{"formula": "Na3PaNp2O6", "sg": "C2/m", "xc": "ML-r²SCAN+rVV10", "Fermi-surface rms average of vF [×10⁵ m/s]": 1.9}
{"formula": "ThGe2", "sg": "Cmcm", "xc": "ML-r2SCAN", "Fermi-surface rms average of vF [×10⁵ m/s]": 5.8}
{"formula": "TbRuB2", "sg": "Pnma", "xc": "ML-r2SCAN", "Fermi-surface rms average of vF [×10⁵ m/s]": 1.8}
{"formula": "SrTa7Bi3PSe6", "sg": "C2/m", "xc": "ML-r²SCAN+rVV10", "Fermi-surface rms average of vF [×10⁵ m/s]": 3.9}
{"formula": "NiPt2As2", "sg": "Ibam", "xc": "ML-r2SCAN", "Fermi-surface rms average of vF [×10⁵ m/s]": 5.5}
{"formula": "Rh4CuP3", "sg": "Imm2", "xc": "ML-r2SCAN", "Fermi-surface rms average of vF [×10⁵ m/s]": 4.5}
{"formula": "Sb3Pt7", "sg": "C2/m", "xc": "ML-r2SCAN", "Fermi-surface rms average of vF [×10⁵ m/s]": 3.8}
{"formula": "Zr2Ga4Cu3", "sg": "C2/m", "xc": "ML-r2SCAN", "Fermi-surface rms average of vF [×10⁵ m/s]": 5.7}
{"formula": "NbPt12Al3", "sg": "P4/mmm", "xc": "ML-r2SCAN", "Fermi-surface rms average of vF [×10⁵ m/s]": 3.2}
{"formula": "NiLi2As2", "sg": "Ibam", "xc": "ML-r2SCAN", "Fermi-surface rms average of vF [×10⁵ m/s]": 4.4}
{"formula": "Ba3Y2Zr", "sg": "Immm", "xc": "ML-r2SCAN", "Fermi-surface rms average of vF [×10⁵ m/s]": 2.3}
{"formula": "Zr2CuAl", "sg": "Fm-3m", "xc": "ML-r2SCAN", "Fermi-surface rms average of vF [×10⁵ m/s]": 2.9}
{"formula": "Y3Mg3Si4Ni", "sg": "P-4m2", "xc": "ML-r2SCAN", "Fermi-surface rms average of vF [×10⁵ m/s]": 4.3}
{"formula": "SiIrSe4", "sg": "C2/m", "xc": "ML-r²SCAN+rVV10", "Fermi-surface rms average of vF [×10⁵ m/s]": 2.7}
{"formula": "HfRh6Sn", "sg": "P4/mmm", "xc": "ML-r2SCAN", "Fermi-surface rms average of vF [×10⁵ m/s]": 4.1}
{"formula": "DyPdCd", "sg": "P-62m", "xc": "ML-r2SCAN", "Fermi-surface rms average of vF [×10⁵ m/s]": 4.0}